# Machine-learning estimates for real and hypothetical materials

double-layer Pb2CSe2
functional: ML-r2SCAN+rVV10
remark: this method failed a lab check
separation energy per unit area: 0.34 J m⁻²

double-layer Ni2AsTe2
functional: ML-r2SCAN+rVV10
remark: this method failed a lab check
separation energy per unit area: 0.38 J m⁻²

double-layer MnS
functional: ML-r2SCAN+rVV10
remark: this method failed a lab check
separation energy per unit area: 0.38 J m⁻²

double-layer VSe2I2
functional: ML-r2SCAN+rVV10
remark: this method failed a lab check
separation energy per unit area: 0.23 J m⁻²